Crystal; Symmetry; System; Method; Remark; Result
Sr6Ge2N; P2_1/c, #14; -; ML-r²SCAN; -; enthalpy of formation -0.6 eV atom⁻¹
CaCl2(010) [Pnnm]/YCuS2(101) [Pnma] stack; -; -; ML-r²SCAN+rVV10 with HSE06 band edges; -; VBO (CaCl2 − YCuS2) -2.5 eV
ZrSnO4; Cmmm, #65; chlorine interstitial; an ML model of the study of a defect (r²SCAN, against HSE06's band edges); further charges may be stable; E_f(defect) at E_F = (E_V + E_C)/2 for the most favorable chemical potentials 5.8 eV
BSiO; R-3m, #166; temperature: 300; ML-r²SCAN+D4; -; Tr(κ_L)/3 of the isotopically pure material at 300 K (BTE, r2SCAN functional) 77 W/(m K)